| crystal | symmetry | functional | elastic shear modulus [GPa] |
|---|---|---|---|
| Sr2ZnGe2As2O11 | P21/c | ML-r²SCAN | 30 |
| AlSi₃ | Imma, orthorhombic | ML-r²SCAN | 49 |
| HfTiSbSeN | C2/m, monoclinic | ML-r²SCAN | 34 |
| Sc₄Al₂GePd₂₁ | Pmna, orthorhombic | ML-r²SCAN | 60 |
| Sb₁₆Se₃ | R-3m, rhombohedral | ML-r²SCAN+rVV10 | 24 |
| U2Mo | Fmmm | ML-r²SCAN | 78 |
| GaSnO₃ | P-31m, trigonal | ML-r²SCAN | 43 |
| Rh₁₂Au₃Si | Pm, monoclinic | ML-r²SCAN | 84 |
| Y₂ZrNb₂B₁₀ | P6mm, hexagonal | ML-r²SCAN | 217 |
| Li₃Al₁₄Ni₁₃C₂O₃₂ | C2/m, monoclinic | ML-r²SCAN+U | 120 |
| V₅Co₂GeSe₂S₁₀ | Cc, monoclinic | ML-r²SCAN+rVV10 | 47 |
| ZnGaYSnN₄ | Pc, monoclinic | ML-r²SCAN+rVV10 | 56 |